Estimates, from a fitted model

For each compound: ML-estimated cell parameter c [angstroms]; ML-estimated highest zone-centre phonon frequency [cm^-1]; ML-estimated Debye characteristic temperature [K]
rhombohedral Zn3V2CaH2O10 (#166) | 10.86 1720 430
La10Al5I4 (I4/mcm) | 15.81 244 190
trigonal Cu4Sr5O12 (#158) | 8.25 625 380
tetragonal HfSiO (#129) | 8.44 502 500
tetragonal AlMnSbS4 (#121) | 11.27 439 250
tetragonal Sr1.84Ba0.16CoO2Cu2S2 (#139) | 19.40 537 280
tetragonal In2CrS6 (#136) | 11.21 403 270
tetragonal Tl2MnF4 (#139) | 13.02 388 200
hexagonal Zr1.7V0.3Al0.5Sn0.5N (#194) | 19.85 551 430
trigonal Ti2BCl2 (#164) | 12.13 707 360
Y5Al3 (P4/ncc) | 9.73 263 300
hexagonal ScEuSi4N7 (#186) | 9.04 1037 710
hexagonal Cd5PdLu8 (#194) | 8.48 174 200
hexagonal Ru2NiSr3O9 (#194) | 12.19 744 380
Gd3Co2Pb15 (P4/mbm) | 6.87 155 130
Nb2SCr0.36C0.64 (P63/mmc) | 9.80 584 420
hexagonal Re12Nd2Sb7 (#176) | 5.63 259 260
tetragonal N3H12BiO8 (#121) | 8.38 3429 290
hexagonal InCoSm (#189) | 4.054 214 250
rhombohedral Nb2Na16ON8 (#148) | 11.94 682 410
hexagonal CeTe4Ga (#191) | 7.56 208 190
hexagonal Hf5Al0.5Ge2.5 (#193) | 5.70 322 300
tetragonal HgSr1.99Ba0.01CuO4.07 (#123) | 10.32 592 300
Lu0.81Tb0.19PO4 (I41/amd) | 6.53 1079 480
Re0.29Fe0.71 (P63/mmc) | 7.10 292 450
tetragonal SbAsSe (#129) | 14.08 231 220
tetragonal YSeBrO3 (#129) | 9.98 799 250
Sr2LiCoGe2 (P4/nmm) | 8.16 361 270
Hf0.4Zn0.6B2 (P6/mmm) | 6.17 895 630
tetragonal Co0.6BRu1.4 (#140) | 4.831 598 490
hexagonal HoGa0.501Si1.169 (#191) | 5.39 378 340
tetragonal TmHCl (#129) | 13.88 949 270